Estimates, from a fitted model

For each compound: ML-estimated highest Γ-point phonon frequency [meV]; ML-estimated bulk modulus [GPa]; ML-estimated Debye temperature θ_D [kelvins]; ML-estimated thermal conductivity [W/(m K)]; ML-estimated linear coefficient of thermal expansion [10⁻⁶/K]
Br4H3K: 190 10 148 1.0 41.8
cubic Al2FeTe4 (Fd-3m, No. 227): 44 31 196 1.8 10.4
KSe2I: 29 14 136 0.70 34.3
KBr3: 29 9 124 0.57 46.6
K2NiTi2: 42 19 179 15 27.7
YInGeO5: 100 130 439 4.1 6.7
YbAg2ClO2: 68 71 204 1.4 12.3
LaAsCl4: 40 27 193 1.0 21.7
SmTa3O9: 110 170 449 2.1 6.6
BaCd2O2: 52 72 273 2.8 14.3
SrVHO4: 230 59 381 2.4 12.7
Y3BrO4: 74 100 384 4.8 10.6
Rb3CaPbI7: 19 12 113 0.31 34.3
triclinic Cd4Te6Br6O13 (P-1, No. 2): 79 29 187 1.0 20.5
hexagonal NaZn4SbO7 (P63mc, No. 186): 87 130 429 3.3 11.1
Ge3Ir4N2O17: 140 110 351 6.3 7.1
KAgN2: 180 25 225 2.2 30.2
Li2Mn(SeO4)2: 110 49 365 2.1 18.2
EuAgCl4: 34 33 166 0.8 20.9
NaFe3P6O20: 160 59 512 4.0 9.0
Li2Zn(TeO4)2: 97 100 441 2.8 14.5
Zr0.35Ta0.65B: 83 250 587 61 5.4
Ti0.88Hf0.12O2: 100 190 630 3.5 7.1
PPbO3: 130 54 269 1.5 16.4
Ni5P3I: 52 100 317 14 14.5
ScZn2SbO6: 90 180 525 4.8 8.1
rhombohedral SrBO2 (R-3m, No. 166): 170 80 364 3.7 11.8
orthorhombic BrNO (Pmmn, No. 59): 190 9 151 2.6 33.6
Cs2SnF6: 70 18 174 1.7 29.7
As8IN6Cl25: 120 9 147 0.9 32.9
Eu0.99Al0.01O0.96: 27 110 344 2.7 15.9
TiGeO4: 110 220 675 5.0 6.9